At the ML-r²SCAN+SOC level, Y₂W₂O₇(TeO₃)₂ (P-1, #2) shows an energy separation of the spin-split conduction bands of 0.0 meV.

According to ML-r2SCAN, La₂Cu₁₀Mo₃Rh₆ (P2₁/m, #11) has a SOC-corrected cohesive energy of 4.72 eV atom⁻¹.

At the ML-r2SCAN level, TaPd₆Zn (P4/mmm, #123) shows an imaginary part of the interband dielectric function at 3 eV of 20.3.

According to ML-r2SCAN, Ir₂ZnSn₂ (Immm, #71) has an unscreened free-carrier plasma energy ħω_p of 5.60 eV.

At the ML-r2SCAN level, SrMgCo₂Ni₂ (P-1, #2) shows a bulk modulus B of 74 GPa.

According to ML-r²SCAN+rVV10 and r²SCAN, Na₈PdPt₃Se₆S₂ (Cm, #8) has a Fröhlich polaron constant α of conduction electrons of 1.39.

At the ML-r²SCAN+rVV10 shifted to the HSE06 gap level, C₁₃H₁₅ClO₇ (P1, #1) shows a constringence of 27.0.

According to ML-r²SCAN+rVV10, KAl(NH₂)₄ (P4/n, #85) has an energy offset between the first and second valence bands of 0.002 eV.

At the ML-r²SCAN+rVV10 level, MgCdSn2P4 (I-4) shows a vibrational Helmholtz energy A_vib at 100 K of 36.2 meV/atom.

At the ML-r2SCAN level, Sc6Rh5Bi (Immm) shows a density of states at the Fermi level of 0.383 per eV per atom.

According to ML-r²SCAN+rVV10, C₁₆H₁₃BrN₂S (P-1, #2) has a cohesive energy of 5.07 eV atom⁻¹.

According to ML-r²SCAN+rVV10 shifted to the HSE06 gap, Ba₂CaGeI₈ (P4/mmm, #123) has a refractive index perpendicular to the c axis at 589 nm of 2.38.